Estimates, from a fitted model

# ML-estimated Debye temperature [K]; ML-estimated formation enthalpy [eV per atom]; ML-estimated melting point [K]; ML-estimated highest phonon frequency [cm^-1]
Bi2 Ru1 Sc6 250 -0.66 1700 260
Fe0.32Mn0.68B2 810 -0.26 1900 910
C5 Co2 Dy4 380 -0.48 1900 950
La3 Mg4 Sn4 260 -0.63 1500 240
H2 Pt1 280 0.07 780 1300
K1 O6 W2 370 -2.2 1600 950
Ge0.32Pb0.68S 190 -0.47 990 300
InSb0.79P0.21 210 -0.18 870 300